Estimates from a network trained on simulations for possibly hypothetical materials (not first-principles results).

Calculations on Ba2SnTe3 (Immm) with ML-r2SCAN+rVV10 yield a m_dh* of 2.89 mₑ.
With ML-r2SCAN+rVV10, we obtain for Br6Cs2HgNp (R3, #146) a m_dh* of 3.03 mₑ.
Calculations on Be2F8RaTl2 (R-3m, #166) with ML-r2SCAN+rVV10 yield a m_dh* of 8.6 mₑ.
Calculations on C6H8Br2N4S2 (P2_1/c, #14) with ML-r2SCAN+rVV10 yield a m_dh* of 7.2 mₑ.
Calculations on Ba3Bi2Te2S4 (R-3m) with ML-r2SCAN+rVV10 yield a m_dh* of 1.40 mₑ.
With ML-r2SCAN+rVV10, we obtain for K2Na6PS10Sn2 (P-1, #2) a m_dh* of 6.0 mₑ.
With ML-r2SCAN+rVV10, we obtain for Cs2NbBr2I4 (I4/mmm) a m_dh* of 4.8 mₑ.
With ML-r2SCAN meta-GGA, we obtain for Eu2F3GdO6Ta2 (Pbcn, #60) a m_dh* of 26.5 mₑ.